# Estimates from a network trained on simulations for known or invented materials (not simulated directly)

At the ML-r2SCAN+rVV10 level, monolayer PtTe₂ in contact with As (0001) shows a unrelaxed work of separation of 0.30 J/m².
According to ML-r2SCAN+rVV10, monolayer WSSe (Se side down) in contact with PtTe₂ has a unrelaxed work of separation of 0.28 J/m².
At the ML-r2SCAN+rVV10 level, monolayer arsenene on Pd(110) shows a unrelaxed work of separation of 2.64 J/m².
At the ML-r2SCAN+rVV10 level, monolayer arsenene in contact with NiSi₂ (111) shows a unrelaxed work of separation of 0.73 J/m².
According to ML-r2SCAN+rVV10, monolayer Sb₂Te₃ in contact with TiTe₂ has a unrelaxed work of separation of 0.26 J/m².
At the ML-r2SCAN+rVV10 level, monolayer SnS in contact with Re (0001) shows a unrelaxed work of separation of 2.66 J/m².
According to ML-r2SCAN+rVV10, monolayer MoS₂ in contact with Co (10-10) has a unrelaxed work of separation of 1.35 J/m².
At the ML-r2SCAN+rVV10 level, monolayer GeSe in contact with RhTe₂ shows a unrelaxed work of separation of 0.40 J/m².